Surrogate-model predictions

crystal	theory	remark	result
Fm-3m InTe(111) on Fm-3m Au(100)	ML-estimated r2SCAN+rVV10	-	work of separation (WoS) 1.69 J/m^2
film of LiGa(111) on Pd3Te2(021)	ML-estimated r2SCAN+rVV10	-	work of separation (WoS) 1.83 J/m^2
film of YAg(100) on cubic CdSe(110)	ML-estimated r2SCAN+rVV10	this method failed a lab check: work of separation	work of separation (WoS) 2.35 J/m^2
Pnma Cr3C2(100) on F-43m GaP(110)	ML-estimated r2SCAN+rVV10	this method failed a lab check: work of separation	work of separation (WoS) 2.77 J/m^2
film of Bi(0001) on CaF2(110)	ML-estimated r2SCAN+rVV10	this method failed a lab check: work of separation	work of separation (WoS) 0.26 J/m^2
film of rhombohedral CuAlO2(01-12) on BeTe(110)	ML-estimated r2SCAN+rVV10	-	work of separation (WoS) 0.46 J/m^2
film of hexagonal NbN(10-12) on Ir3Ge7(100)	ML-estimated r2SCAN+rVV10	-	work of separation (WoS) 3.97 J/m^2
film of NaTmS2(10-14) on Li2S(110)	ML-estimated r2SCAN+rVV10	-	work of separation (WoS) 0.67 J/m^2
film of KNbO3(100) on ZnAl2Se4(001)	ML-estimated r2SCAN+rVV10	-	work of separation (WoS) 0.75 J/m^2
film of CoPt(101) on CdGeAs2(101)	ML-estimated r2SCAN+rVV10	this method failed a lab check: work of separation	work of separation (WoS) 1.71 J/m^2
P-3m1 TiTe2(0001) on P6/mmm AlB2(0001)	ML-estimated r2SCAN+rVV10	-	work of separation (WoS) 0.59 J/m^2
P63/mmc VP(10-10) on I4/mcm Hf2Si(101)	ML-estimated r2SCAN+rVV10	-	work of separation (WoS) 3.16 J/m^2
Pm-3m Sc3InN(100) on P4/mmm NbIr(101)	ML-estimated r2SCAN+rVV10	-	work of separation (WoS) 3.31 J/m^2
film of LiRhO2(0001) on B6As(01-12)	ML-estimated r2SCAN+rVV10	-	work of separation (WoS) 2.08 J/m^2
I4/mmm Pt2Si(101) on Im-3m Nb(110)	ML-estimated r2SCAN+rVV10	-	work of separation (WoS) 3.86 J/m^2
B-ended ReB2(0001)/Mg(0001) interface	ML-estimated r2SCAN+rVV10	this method has passed no lab check, and failed one on pairs that react	interfacial cleavage energy 1.97 J/m^2
film of Ti(0001) on TbHg(100)	ML-estimated r2SCAN+rVV10	-	work of separation (WoS) 3.11 J/m^2
film of MgAg(111) on ZrMo2(111)	ML-estimated r2SCAN+rVV10	-	work of separation (WoS) 3.05 J/m^2
film of Ba2ZnBi2(010) on InTaO4(010)	ML-estimated r2SCAN+rVV10	-	work of separation (WoS) 1.43 J/m^2
film of CuInTe2(103) on AgGaTe2(103)	ML-estimated r2SCAN+rVV10	-	work of separation (WoS) 1.25 J/m^2
film of TaN(10-11) (P-6m2) on ScPt3(111)	ML-estimated r2SCAN+rVV10	-	work of separation (WoS) 4.62 J/m^2
film of Zr5Si3(10-10) on YIr2(100)	ML-estimated r2SCAN+rVV10	-	work of separation (WoS) 4.19 J/m^2
Mo-ended SrMoO3(001)/CuZn(110) interface	ML-estimated r2SCAN+rVV10	this method has passed no lab check, and failed one on pairs that react	interfacial cleavage energy 1.58 J/m^2
film of HfW2(100) on NdPt2(100)	ML-estimated r2SCAN+rVV10	-	work of separation (WoS) 5.2 J/m^2
CaCO3(10−14)/W(110) interface	ML-estimated r2SCAN+rVV10	this method failed a lab check: a work of adhesion's change between two substrates	interfacial cleavage energy 0.88 J/m^2
film of AgIn5Se8(001) on Ba2OTe(001)	ML-estimated r2SCAN+rVV10	-	work of separation (WoS) 0.5 J/m^2
film of 4H SiC(0001)B on KCl(100)	ML-estimated r2SCAN+rVV10	-	work of separation (WoS) 0.56 J/m^2
film of Ni2Ge(100) on cubic C(110)	ML-estimated r2SCAN+rVV10	this method failed a lab check: work of separation	work of separation (WoS) 3.3 J/m^2
Pm-3m HoHg(100) on Pm-3m K3AuO(100)	ML-estimated r2SCAN+rVV10	this method failed a lab check: work of separation	work of separation (WoS) 1.29 J/m^2
film of TiSi(001) on Hf3Si2(110)	ML-estimated r2SCAN+rVV10	-	work of separation (WoS) 3.72 J/m^2
P63/mmc Ru(0001) on Pm-3m NbIr3(111)	ML-estimated r2SCAN+rVV10	-	work of separation (WoS) 6.18 J/m^2
Immm RbO(011) on Immm Na2PtO2(001)	ML-estimated r2SCAN+rVV10	-	work of separation (WoS) 0.63 J/m^2